Estimates, from a fitted model

# ML-estimated band gap energy [eV]; ML-estimated enthalpy of formation ΔH_f [eV/atom]
Cs2AgBiI0.94Br5.06 [Fm-3m] = 2.21 -1.2
Mo0.94Gd0.06O2 = 1.01 -2.2
Al1.71Ga0.29O3 = 8.00 -3.3
Zn0.63Mg0.37WO4 = 3.93 -2.3
K3Bi2F9 = 4.83 -2.7
K4Se11Ta2 = 1.89 -0.9
Cs2Al2Fe2O7 [P21/c] = 3.11 -2.4
AlSb0.53P0.47 = 1.82 -0.48
RhSb2O4F = 1.89 -1.5
CaCe2S1.6Te2.4 = 1.64 -2.1
Cr2AgTbS8 = 1.22 -0.9
KZn2B0.75Ga0.25Br2O3 = 5.76 -1.9
Ba2FePd2O7 = 1.23 -1.8
Zn0.81Hg0.19Se = 1.57 -0.72
Dy4TiS4O4 = 0.96 -3.0
Tm1.8Er0.2Ir2O7 = 0.30 -2.3
CeTeO4 = 2.75 -2.5
La0.3Tb0.7NbO4 = 4.47 -3.4
Sm4Co2N5 [Pmm2] = 0.51 -1.2
Cu0.53Zn0.405Fe0.135Cr2.05Se4 = 0.94 -0.68
Mg0.96Ni0.04F2 = 9.19 -3.8
SrTaTlSe4 = 1.50 -1.2
Ba3As3ClO10 = 4.87 -2.4
POsTe0.15S0.85 = 1.24 -0.54